Q: What does ML-r2SCAN meta-GGA give for Sr2Cu3Sn (space group Cm)?
A: The modulus of rigidity (G) is 22.0 GPa.

Task: estimate the ML model of the study of a defect (r2SCAN+rVV10, against HSE06's band edges, with one trapped carrier's self-interaction removed) result for Sn on the P site in Al13AsP10Se3 (space group P3) (remark: further charges may be stable).
Answer: ΔH_f of the defect at E_F = E_VBM + E_g/2 in its most favorable growth limit 1.49 eV

Task: estimate the ML-HSE06 hybrid DFT result for Rb3LiCe2Se6 (space group C2/m).
Answer: estimated bandgap 2.01 eV

Q: What does ML-r2SCAN with HSE06 band edges give for interstitial Cu in InAlP2 (space group P-4m2) (in the growth that favours it most) (remark: further charges may be stable)?
A: The E_form (E_F at midgap) is 1.36 eV.